Surrogate-model predictions

## monoclinic ZrO2 (P21/c), silicon in place of one zirconium atom next to substitutional tin on the zirconium sublattice
ML-predicted HSE06 results
binding energy evaluated at the host's own trapped hole's level: 0.16 eV

## wurtzite GaN (P63mc), selenium replacing a nitrogen atom paired with a gallium atom at an interstitial site
estimated HSE06 results
binding energy (positive if they attract) (Se_N(+1) + Ga_i(+1) + e⁻ → Se_N–Ga_i(+1)): -0.18 eV

## β-Ga2O3 (C2/m), Zr substituting for Ga paired with a C atom at an interstitial site
ML-HSE06 results
binding energy (attraction positive) for Zr_Ga(+1) + C_i(+1) → Zr_Ga–C_i(+2): -0.46 eV

## alpha-Al2O3, Ga_O-Cu_i complex
surrogate HSE06 results
equilibrium binding energy at mid-gap: 1.33 eV

## 3C-SiC, one Te atom in place of a host Si atom in the first coordination shell of N on the C sublattice
estimated HSE06 results
pair binding energy (N_C(+1) + Te_Si(+2) + e⁻ → N_C–Te_Si(+2)): -0.67 eV

## hafnon (HfSiO4), tungsten on the hafnium site paired with yttrium in place of one hafnium atom
ML-HSE06 results
Fermi-level-dependent binding energy at mid-gap: 0.33 eV

## Ge, Si_Ge-V_Ge pair with charge -2, diamond-cubic
ML-estimated r2SCAN results
energy barrier for diffusion (excluding formation): 1.19 eV

## h-BN (P63/mmc), extra Cu atom between lattice sites and the O_i defect on neighbouring sites
estimated HSE06 results
remark: shallow levels aren't counted
ε(0/-1) above the valence band maximum: 2.7 eV

## crystalline InGaZnO4, with Ga and Zn ordered in rows, Cd_In-F_i pair
ML-estimated HSE06 results
binding energy (positive if they attract) (Fermi level at mid-gap): -0.23 eV

## Si2N2O (Cmc21), Ti migration by the interstitial mechanism, orthorhombic, charge +1
estimated r2SCAN results
energy barrier for diffusion (excluding formation): 0.78 eV

## monoclinic HfO2, copper replacing a hafnium atom next to titanium in place of one hafnium atom
ML-HSE06 results
remark: shallow levels aren't counted
transition level above valence band (-3/-4): 4.53 eV

## Si (Fd-3m), W migration by the interstitial mechanism, diamond-cubic, charge 0
ML-r2SCAN results
migration enthalpy: 1.97 eV

## rhombohedral LaAlO3 (R-3c), single Sb atom replacing La immediately neighbouring the Sr_La substitutional defect
ML-predicted HSE06 results
binding energy associated with Sb_La(+2) + Sr_La(0) → Sb_La–Sr_La(+2): 0.25 eV

## cubic BAs (F-43m), Ga on As's site next to Mo on B's site
ML-HSE06 results
binding energy (positive if they attract) (Ga_As(-2) + Mo_B(+1) → Ga_As–Mo_B(-1)): 1.77 eV

## AlAs, vacancy-mediated P_As (V_As partner) in the -3 charge state, zinc-blende
ML-predicted r2SCAN results
energy barrier for diffusion (excluding formation): 2.75 eV

## CaF2 (Fm-3m), Al on Ca's site next to Na on Ca's site
ML-HSE06 results
binding energy (positive if they attract) (Al_Ca(-1) + Na_Ca(-1) → Al_Ca–Na_Ca(-2)): -0.23 eV

## zinc-blende GaAs, Cu substituting for Ga as a nearest neighbour of the Mg-on-Ga substitution
estimated HSE06 results
binding energy of the complex formed via Cu_Ga(-1) + Mg_Ga(-1) → Cu_Ga–Mg_Ga(-2): -0.18 eV

## 2H-WS2 (P63/mmc), C_S-Te_S pair
surrogate HSE06 results
remark: shallow levels aren't counted
ε(-1/-2) measured down from the conduction band edge: 0.12 eV

## bulk 2H-MoS2, Re on Mo's site next to interstitial Cr
ML-predicted HSE06 results
energy released by the reaction Re_Mo(0) + Cr_i(+1) → Re_Mo–Cr_i(+1): 0.47 eV

## rutile GeO2, Na on Ge's site next to interstitial Ni
ML-predicted HSE06 results
remark: shallow levels aren't counted
+1/0 level, VBM-referenced: 0.59 eV

## wurtzite AlN, Ga on N's site next to Hf on Al's site
ML-predicted HSE06 results
remark: shallow levels aren't counted
transition level for +4/+3 relative to the VBM: 0.54 eV

## wurtzite BeO, vacancy-assisted P on O sites (with V_O) carrying total charge +1
ML-estimated r2SCAN results
migration barrier: 2.9 eV

## beta-Si3N4, Ga on Si's site next to P on N's site
ML-estimated HSE06 results
binding energy (Fermi level at the valence band's top): 2.56 eV

## alpha-quartz SiO2 (P3221), C substituting for Si paired with Si substituting for O at nearest-neighbour distance
surrogate HSE06 results
binding energy associated with C_Si(0) + Si_O(-1) → C_Si–Si_O(-1): 2.68 eV

## zinc-blende InP, nearest-neighbour configuration of an interstitial Ni atom and Zr occupying one In site
estimated HSE06 results
binding energy (positive if they attract) (between neutral defects): 0.09 eV

## Sc2O3 (Ia-3), interstitial Ni diffusion, bixbyite, charge +1
ML-estimated r2SCAN results
migration barrier: 1.01 eV